Neural-network predictions for possibly hypothetical materials (not simulated directly).

ML-r2SCAN+rVV10 with HSE06 band edges gives a film of Mg<sub>2</sub>Si (111) on CdP<sub>2</sub> (100) a valence band offset (Mg<sub>2</sub>Si relative to CdP<sub>2</sub>) of 0.8 eV.

ML-r2SCAN with HSE06's shift predicts that amorphous titanium silicon oxide (Ti<sub>0.56</sub>Si<sub>0.44</sub>O<sub>2</sub>) (remark: a learned potential made the glass; this method failed a lab check) has an estimated Tauc band gap of 4.4 eV.